# Machine-learning estimates for known or invented materials (not calculations)

Within ML-r²SCAN with HSE06 band edges, Ca2In/Ga2AsSb (001) (remark: this method failed a lab check) is found to have a Schottky barrier height for electrons of -0.20 eV. AuZn/InP (001) was studied in ML-r²SCAN with HSE06 band edges (remark: this method failed a lab check), where its Schottky barrier height for electrons equals 0.49 eV.